Task: estimate the ML-r2SCAN+rVV10 result for the (11-22) facet of ZnS (P6_422, no. 181).
Answer: valence band maximum below the vacuum level 6.2 eV

Q: What does ML-r²SCAN give for BaGe2O5 (Cmce)?
A: The Tr(κ_L)/3 of the isotopically pure material at 300 K (BTE, r2SCAN functional) is 5 W m⁻¹ K⁻¹.